# Approximate values from a learned model for real and hypothetical materials (not first-principles results)

| compound | space group | system | functional | remark | result |
|---|---|---|---|---|---|
| Ca2Bi2O7 | Pnma | temperature: 300 | ML-r2SCAN meta-GGA | - | isotope-pure κph at room temperature, averaged over directions (BTE, r2SCAN) 2.4 W m-1 K-1 |
| F2LuOTl | Cm, No. 8 | - | ML-r2SCAN meta-GGA | - | formation enthalpy -3.2 eV atom⁻¹ |
| Mo3Si on α-Ga2O3(0001) | - | - | ML-r2SCAN meta-GGA | - | interfacial energy per unit area (γ_int) 0.7 J/m² |
| amorphous Ge12Se63S25 | - | - | ML-r2SCAN with HSE06's shift | a learned potential made the glass; this method failed a lab check | estimated Tauc optical gap 1.8 eV |
| NaBa2AlSb2S | P2/m | - | ML-r2SCAN meta-GGA | - | G 21 GPa |
| amorphous Ba0.6Hf0.4O1.45N0.36/4H-SiC insulator-semiconductor interface | - | - | ML-r2SCAN with hybrid band edges | a learned potential made the glass; this method failed a lab check | conduction band lineup (Ba0.6Hf0.4O1.45N0.36 measured from 4H-SiC) 0.3 eV |
| Mg(10-10) on top of cubic La(100) | - | - | ML-r2SCAN+rVV10 | this method failed a lab check | interfacial work of separation 1.5 J/m² |
| CaCo2O4 | Fd-3m, No. 227 | - | ML-r2SCAN+U | - | formation enthalpy -1.8 eV atom⁻¹ |
| Li3NbTe4(210) | P-43m, No. 215 | - | ML-r2SCAN+D4 | - | valence band maximum below the vacuum level 4.9 eV |
| Nb2O7Ra2 | C2/m, No. 12 | - | ML-r2SCAN meta-GGA | - | optical dielectric constant 3.1 |
| Cu(100)/MoS2 monolayer junction | - | - | ML-r2SCAN+rVV10 with HSE06 band edges | this method failed a lab check | barrier height ΦBn 0.6 eV |
| I4/mcm TlInSe2(100) on P4mm BaTiO3(100) | - | - | ML-r2SCAN+rVV10 with HSE06 band edges | - | valence band lineup (TlInSe2 measured from BaTiO3) 1.8 eV |